# ML estimates for possibly hypothetical materials

We ran ML-r2SCAN+rVV10 on Be₃CdTe₄ (space group P1̄, No. 2) (300 K) and found that its phonon thermal conductivity of the isotopically pure crystal is 8.4 W m-1 K-1.
When PtAs₄F₁₂ (space group I4̄3m, No. 217) is calculated with ML-HSE06 hybrid DFT, the predicted E_gap is 5.75 eV.
When Cr3Ga on Ge(110) is calculated with ML-r2SCAN with HSE06 band edges (remark: this method failed a lab check), the Schottky barrier height for electrons is 0.50 eV.
We ran ML-r2SCAN+rVV10 on SiC(100) [F4̄3m] on a Dy(0001) [P6₃/mmc] substrate (remark: this method failed a lab check) and found that its work of separation is 4.73 J/m^2.
When the (0001) surface of CaAl2Si2O8 (space group P-3c1) (from the bulk band edges) is calculated with ML-r2SCAN meta-GGA, the E_vac − E_VBM is 5.46 eV.
We ran ML-r2SCAN meta-GGA on Zn₄₀.₁Al₈.₈O₄₆.₅N₄.₆ glass (remark: a learned potential made the glass) and found that its ε(0) is 11.5.
We ran ML-r2SCAN meta-GGA on aluminum dissolved at low concentration in Ti (space group P6₃/mmc, No. 194) and found that its heat of solution ΔH_sol from the pure element is -1.01 eV.
We ran ML-r2SCAN meta-GGA on Ca₄Au₂N (space group I4/mmm, No. 139) and found that its B0 is 54 GPa.
We ran ML-r2SCAN+U on Li₂Fe₂OF₆ (space group P1̄, No. 2) and found that its ΔEf is -2.67 eV atom⁻¹.
We ran ML-r2SCAN+rVV10 on the TaC(100)/ML Bi₂Te₃ contact and found that its work of adhesion W_adh for rigid separation is 0.67 J/m^2.
We ran ML-r2SCAN+rVV10 with HSE06 band edges on HfO₂(100) [Pca2₁] grown on InGaP₂(100) [P4̄m2] [zincblende (110)] and found that its valence band offset ΔEv (positive if lower in InGaP₂) is -3.35 eV.
We ran ML-r2SCAN meta-GGA on C15H16N2O2 (space group P-1) (at 300 K) and found that its phonon thermal conductivity of the isotopically pure crystal is 1.63 W m-1 K-1.
When Li₂Ru₁₂P₇ (space group P6̄, No. 174) is calculated with ML-r2SCAN meta-GGA, the ΔEf is -0.59 eV atom⁻¹.
When BaLaGa₂ (space group P2₁/m, No. 11) is calculated with ML-r2SCAN meta-GGA, the ΔEf is -0.57 eV atom⁻¹.
We ran ML-r2SCAN+rVV10 with HSE06 band edges on a Ti₂InN(0001) [P6₃/mmc] contact on Ca₄As₂O(001) [I4/mmm] (remark: this method failed a lab check) and found that its Schottky barrier height for electrons is -0.10 eV.
We ran ML-r2SCAN+rVV10 with HSE06 band edges on LaP(100) [Fm3̄m] grown on ScF₃(100) [Pm3̄m] and found that its valence band offset ΔEv (positive if lower in ScF₃) is 6.70 eV.
When HgBe₃Se₄ (100) (space group P4̄3m, No. 215) is calculated with an ML model of the study of adsorption in HSE06+D4 (starting from r2SCAN's structures), the adsorption energy of hydrogen from HSE06 with the D4 dispersion correction is 1.13 eV.
We ran ML-r2SCAN+rVV10 on Pr₃IrSe₄ (110) (space group Cc, No. 9) and found that its specific surface energy is 0.90 J/m^2.
We ran ML-r2SCAN+rVV10 on Gd₇AmBi₈ (space group P6̄m2, No. 187) (remark: without LO-TO splitting) and found that its top zone-centre optical mode is 136 cm⁻¹.
We ran ML-r2SCAN, quasi-harmonic to first order on Ba₄Sb₆O₁₉ (space group I23, No. 197) and found that its direction-averaged linear expansion coefficient αL(300 K) computed with the r2SCAN functional is 6.2 ppm/°C.
When La4Ta5NbO19 (space group R-3m) (at 300 K) is calculated with ML-r2SCAN meta-GGA, the phonon thermal conductivity of the isotopically pure crystal is 3.3 W m-1 K-1.
When MgCdZnO₃ (space group P4/nmm, No. 129) is calculated with ML-r2SCAN meta-GGA, the ΔEf is -1.84 eV atom⁻¹.
We ran ML-r2SCAN meta-GGA on the (01-2) surface of FeTa2S6 (space group P1) and found that its specific surface energy is 0.27 J/m^2.
When BaNiCuAl₂ (space group P1, No. 1) is calculated with ML-r2SCAN meta-GGA, the ΔEf is -0.31 eV atom⁻¹.
When Li₂BaSe₂ (space group P3̄m1, No. 164) is calculated with ML-HSE06 with spin-orbit coupling where it matters, averaged at 300 K, over all directions, the average hole effective mass (HSE06) is 0.93 m_e.
When 2L-Ta₂O₅ is calculated with ML-r2SCAN+rVV10 (remark: this method failed a lab check), the work of separation is 0.434 J/m^2.
When Mn₂Pd₆Sb (100) (space group C2/m, No. 12) is calculated with ML-r2SCAN meta-GGA, the vacuum work function is 4.45 eV.
We ran ML-r2SCAN meta-GGA on Ti₃In on a-HfO₂, with 4.5 O/nm² at the interface (remark: a learned potential made the glass; this method failed a lab check) and found that its Φm,eff is 3.69 eV.
When Zn₄InGaO₇ (space group P6₃/mmc, No. 194) is calculated with ML-r2SCAN meta-GGA, the αV/3 at room temperature is 4.8 ppm/°C.
We ran ML-r2SCAN+rVV10 with HSE06 band edges on InSb(110) [F4̄3m] grown on Li₂AgSb(110) [F4̄3m], coincidence cell 2 and found that its valence band offset ΔEv (positive if lower in Li₂AgSb) is -0.71 eV.
We ran ML-r2SCAN+rVV10 on R-3m B6O(10-11) on Fddd SrN6(001) (remark: this method failed a lab check) and found that its work of separation is 1.89 J/m^2.
When Hf₁₈.₉Al₁₀.₂Sc₈.₇O₅₄.₈N₇.₅ glass is calculated with ML-r2SCAN meta-GGA (remark: a learned potential made the glass), the ε(0) is 17.8.